| Compound | Functional | Remark | Conduction band offset (Ge0.9La0.1O1.95 relative to Ge) [eV] |
|---|---|---|---|
| Ge0.9La0.1O1.95 deposited on Ge | ML-r2SCAN with hybrid band edges | a learned potential made the glass; this method failed a lab check | 1.42 |